We used a machine-learned model to estimate what the named method would give for every value below; these are not calculations or measurements. Some random noise has been added.

Within the surrogate HSE06 approximation, the neutral-pair binding energy for one Mo atom in an interstitial position paired with an extra Ru atom between lattice sites at nearest-neighbour distance in CdTe takes the value 3.08 eV.
In the surrogate r2SCAN description of Cu at an interstitial site sitting between the amorphous Sc0.8Y0.2O1.5 film and the Si(001) surface (remark: an idealized interface; a learned potential made the glass), the interfacial dopant segregation energy is about -0.17 eV.
The predicted relaxed work of separation for an overlayer of Mo(110) on NbB(111) (CrB structure) with N at 4.9 atoms per nm² at the buried interface (remark: this method has passed no lab check, and failed one on pairs that react), using surrogate r2SCAN+rVV10, is 4.3 J/m².
The interstitial-to-cluster binding energy for the complex formed when interstitial Sc joins the SV complex in silicon (remark: all defects neutral), according to surrogate HSE06, is 3.12 eV.
In the surrogate r2SCAN description of substitutional Se where amorphous Ba0.8La0.2O1.1 meets Si(001) (remark: an idealized interface; a learned potential made the glass), the segregation energy (energy change on moving the dopant from inside the semiconductor to its most stable interface site) is -1.4 eV.
If surrogate r2SCAN is used for one Mg atom in place of a host Ge atom at the interface between CaGe and Ge(110) (remark: an idealized interface), the resulting dopant segregation energy (positive if the dopant prefers the semiconductor interior to every interface site) is -0.7 eV.
Q: What is the surrogate r2SCAN work of separation after relaxation for Pt(111) on rutile-type GeO2(110) with a sheet density of 1.3e15 Al atoms per cm² where the two meet (remark: not checked against measurements)? A: about 1.2 J/m².
Q: What is the surrogate r2SCAN relaxed work of separation (cost per unit area of detaching the film, with the impurity on the more favourable face) for the Mo(110)/LaAlO3(10-14) (rhombohedral perovskite structure) junction incorporating N at a coverage of 3/4 ML (remark: not checked against measurements)? A: 1.0 J/m².
The predicted work of separation for an overlayer of Al(111) on YB6(111) (calcium hexaboride structure) with 6.9 atoms/nm² of S at the buried interface (remark: this method has passed no lab check, and failed one on pairs that react), using surrogate r2SCAN+rVV10, is 0.5 J/m².
Question: For the 1NN complex of the Re-on-Sr substitution with a single C atom replacing O in SrTiO3 (I4/mcm), what is the neutral-state binding energy in surrogate HSE06? Answer: 4.42 eV.
For interstitial B with Sn at a site normally held by Ge as its nearest neighbour in SiGe, the pair binding energy (energy of the isolated neutral defects minus that of the neutral pair) at the surrogate HSE06 level of theory is 0.4 eV.
Surrogate r2SCAN | a substitutional Sb atom at the Si(110) face beneath a layer of Zn (hcp) (remark: an idealized interface) | interface segregation energy (referenced to the dopant inside the semiconductor, negative if the best interface site attracts it) | about -1.54 eV
As for BAs containing the Mn_B substitutional defect and an empty As lattice site as nearest neighbours, the binding energy (energy released when two neutral defects form a neutral pair) with surrogate HSE06 comes out at about 2.66 eV.
This section concerns the 1NN complex of the Zn-on-Si substitution with Re at a site normally held by Si in SiGe (remark: all defects neutral), whose pairwise binding energy in surrogate HSE06 is about 0.88 eV.
For the segregation energy (energy change on moving the dopant from inside the semiconductor to its most stable interface site) for an interstitial C atom at the Au2Ga (relaxed from COD 1510410)/Ge(001) interface (remark: an idealized interface), the surrogate r2SCAN value is about -2.12 eV.
For the Lu/Si(001) interface with the As_Si substitutional defect (remark: an idealized interface), the dopant segregation energy (positive if the dopant prefers the semiconductor interior to every interface site) expected from surrogate r2SCAN is about -1.5 eV.
